compound, space group, system, method, remark, result
Sc2IrC, C2/m, (001) surface, ML-r2SCAN, -, E_vac − E_F 3.15 eV
Hf₂Ga₃/BAs(110), -, -, ML-r2SCAN with HSE06 band edges, this method failed a lab check, barrier height Φ_Bn 1.44 eV
AsBrCsF₃, P1̄, -, ML-r2SCAN and HSE06, -, total (electronic + ionic) dielectric constant 6.24
a-Zn₀.₆Ho₀.₄O₁.₂/1L MoS₂, -, -, ML-r2SCAN with hybrid band edges, a learned potential made the glass; this method failed a lab check; 4f levels left out, ΔE_c (Zn₀.₆Ho₀.₄O₁.₂ minus MoS₂) 1.73 eV
ErMn₆Te₈Tm, F4̄3m, -, ML-r2SCAN+rVV10, -, modulus of rigidity (G) 11.8 GPa
NaSrAlO4, Cmcm, -, ML-r2SCAN+U, -, effective mass of electrons 0.76 m_0
GaKO₆Ti₂, C2/c, -, ML-HSE06, -, high-frequency dielectric constant ε_∞ 3.25
"Pnma Sb2S3(100) on F-43m BN(110), fit 2", -, -, ML-r2SCAN+rVV10 with HSE06 band edges, -, barrier height for holes going from Sb₂S₃ to BN 1.42 eV
B32 InLi, -, (3 3 1)-oriented surface, ML-r2SCAN+rVV10, -, surface formation energy 0.68 J/m2
CdMg₂Nb₆Pa₃, Fm3̄m, -, ML-r2SCAN, -, estimated VBM–CBM gap 0.00 eV
GeNSc₄Sn, Cmcm, -, ML-PBEsol, -, E_f -1.13 eV/atom
Ba3Ga4O9, P-1, (001) surface, ML-r2SCAN+U, -, ionization potential (IP) 5.09 eV
CaGa₃In, Pmn2₁, "one calcium and one gallium atom with their lattice sites swapped, charge: 0", ML-r2SCAN, -, formation energy of a close antisite pair 1.81 eV
amorphous Sc36Ge20Te44, -, -, ML-r2SCAN+rVV10, a learned potential made the glass, formation energy per atom (E_form) -0.72 eV/atom
a-Ge₀.₆Al₀.₄O₁.₈/1L WS₂, -, -, "ML-r2SCAN with hybrid band edges, after melting in r2SCAN", this method failed a lab check, ΔE_c (Ge₀.₆Al₀.₄O₁.₈ minus WS₂) 0.59 eV
amorphous Ga14Ge4Se82, -, -, ML-r2SCAN, a learned potential made the glass, total dielectric constant (electronic + ionic) 10.2